Machine-learning estimates, not calculations

P42/nmc HgI2(001) on Fm-3m CaO(100) by ML-estimated r²SCAN+rVV10 => ideal work of separation 0.28 J/m²
film of thallium iodide (010) on sodium selenide (110) by ML-estimated r²SCAN+rVV10 => ideal work of separation 0.42 J/m²
film of AlGaAs$_2$(100) [zincblende (110)] on gallium phosphide (110) by ML-estimated r²SCAN+rVV10 => ideal work of separation 2.09 J/m²
film of silver(110) on MgAl$_2$C$_2$(0001) by ML-estimated r²SCAN+rVV10 (remark: this method failed a lab check: work of separation) => ideal work of separation 1.58 J/m²